* Cs3PaTe8 (I-42m): ML-r2SCAN+rVV10 estimated least direct gap 1.04 eV
* Na2SrMnP2O8 (P21/c): ML-r2SCAN+U estimated least direct gap 4.36 eV
* GdHgPd2O2F6 (P1): ML-HSE06 hybrid DFT estimated least direct gap 1.48 eV
* FeZnNiMnTh4O12 (P1): ML-HSE06 hybrid DFT estimated least direct gap 3.02 eV
* MnScNbO6 (Cmce): ML-HSE06 hybrid DFT estimated least direct gap 2.68 eV
* LaH2F (R-3m): ML-r2SCAN+rVV10 estimated least direct gap 2.75 eV
* K7H7Rh2C21O17 (P21/c): ML-r2SCAN meta-GGA estimated least direct gap 2.26 eV
* AlSi2As (I-42d): ML-HSE06 hybrid DFT estimated least direct gap 1.30 eV
* LiAlCdGa6Te12 (P1): ML-HSE06 hybrid DFT estimated least direct gap 1.87 eV
* PtRhI7 (C2/c): ML-r2SCAN+rVV10 estimated least direct gap 0.83 eV
* CoPdF6 (R-3): ML-HSE06 hybrid DFT estimated least direct gap 2.44 eV
* GaBN2 (P-4m2): ML-HSE06 hybrid DFT estimated least direct gap 4.39 eV